ML-r2SCAN predicts that O5 Sb2 in C2/m has a sub-bandgap reflectance of 0.112.
ML-r2SCAN gives La2 Ni3 Sr6 Y1 Zn6 in P1 a resistivity scaling figure of merit ρλ for the best axis of 21.6 ×10⁻¹⁶ Ω m².